Compound; Space group; Case; Theory; Swap energy ΔE_swap for two nearby atoms [eV]
Ta3MnPd14; Immm, no. 71; pair of Pd_Ta and Ta_Pd antisite defects, charge: 0; ML-DFT-r2SCAN; 1.24
Ni3Ba2; P-3m1, no. 164; pair of Ni_Ba and Ba_Ni antisite defects, charge: 0; ML-DFT-r2SCAN; 3.75
Bi6WO12; R-3, no. 148; pair of Bi_W and W_Bi antisite defects, charge: 0; ML-DFT-r2SCAN; 1.39
Fe3ONSe2; C2/m, no. 12; pair of N_O and O_N antisite defects, charge: 0; ML-DFT-r2SCAN; 0.65
Pt5Ag; Pmmn; Pt and Ag on each other's sites, charge: 0; ML-DFT-r2SCAN; 0.04
Cd2(SO4)(OH)2; C2/c, no. 15; pair of S_H and H_S antisite defects, charge: 0; ML-DFT-r2SCAN; 3.39
WCo3; P6_3/mmc, no. 194; pair of Co_W and W_Co antisite defects, charge: 0; ML-DFT-r2SCAN; 1.73
ZnAl2O4; Fd-3m, no. 227; pair of Al_Zn and Zn_Al antisite defects, charge: 0; ML-DFT-r2SCAN; 0.87
NiGeO3; R-3, no. 148; pair of Ni_Ge and Ge_Ni antisite defects, charge: 0; ML-r2SCAN+U; 1.82
ordered Cu3Sb0.5As0.5; I2_13, no. 199; pair of As_Cu and Cu_As antisite defects, charge: 0; ML-DFT-r2SCAN; 1.69
Sr3AmVBi3O20; I4/mmm; Am and V on each other's sites, charge: 0; ML-DFT-r2SCAN; 1.27
BaYAu; Fm-3m, no. 225; pair of Au_Ba and Ba_Au antisite defects, charge: 0; ML-DFT-r2SCAN; 2.38
ScNiP; Pnma, no. 62; pair of Ni_Sc and Sc_Ni antisite defects, charge: 0; ML-DFT-r2SCAN; 3.89
Na2InCu4Au4; Fd-3m, no. 227; pair of Cu_Na and Na_Cu antisite defects, charge: 0; ML-DFT-r2SCAN; 1.00
Cs2LiGaP2; Ibam, no. 72; pair of Ga_Li and Li_Ga antisite defects, charge: 0; ML-DFT-r2SCAN; 1.31
Sc2WO6; P42/mnm; Sc and W on each other's sites, charge: 0; ML-DFT-r2SCAN; 1.14
Ti5CoAs2; I4/mcm, no. 140; pair of Co_Ti and Ti_Co antisite defects, charge: 0; ML-DFT-r2SCAN; 1.17
Sr2TiSiTe2O10; P21/c; Sr and Te on each other's sites, charge: 0; ML-r2SCAN+U; 2.21
CoRhAs; P4/nmm; Co and Rh on each other's sites, charge: 0; ML-DFT-r2SCAN; 0.49
CaPbGe; Cmcm, no. 63; pair of Ca_Pb and Pb_Ca antisite defects, charge: 0; ML-DFT-r2SCAN; 0.90
Fe3Al2Si4; Cmcm, no. 63; pair of Al_Si and Si_Al antisite defects, charge: 0; ML-DFT-r2SCAN; 0.25
Hf3Mg6Zr3MnO19; P-1, no. 2; pair of Zr_Mg and Mg_Zr antisite defects, charge: 0; ML-DFT-r2SCAN; 0.20
Ag2Cr2TiSe6; P-31m, no. 162; pair of Cr_Ti and Ti_Cr antisite defects, charge: 0; ML-DFT-r2SCAN; 0.02
La2Mo2O7; Pnnm, no. 58; pair of La_Mo and Mo_La antisite defects, charge: 0; ML-r2SCAN+U; 3.72
HfZr11Mn12Si16; P2/m; Si and Mn on each other's sites, charge: 0; ML-DFT-r2SCAN; 1.49
HgZn3Se2S2; C2; Hg and Se on each other's sites, charge: 0; ML-DFT-r2SCAN; 3.30
Co3Al4; Ia-3d, no. 230; pair of Al_Co and Co_Al antisite defects, charge: 0; ML-DFT-r2SCAN; 1.90
La6WO12; R-3, no. 148; pair of W_La and La_W antisite defects, charge: 0; ML-DFT-r2SCAN; 2.85
Hf2Ag; I4/mcm, no. 140; pair of Hf_Ag and Ag_Hf antisite defects, charge: 0; ML-DFT-r2SCAN; 1.44
CuSc3O6; Imma; Cu and Sc on each other's sites, charge: 0; ML-DFT-r2SCAN; 0.82
CaPdGa3; Cmcm, no. 63; pair of Ca_Pd and Pd_Ca antisite defects, charge: 0; ML-DFT-r2SCAN; 2.35
CdGaAsS; Pca2_1, no. 29; pair of S_As and As_S antisite defects, charge: 0; ML-r2SCAN+rVV10; 0.50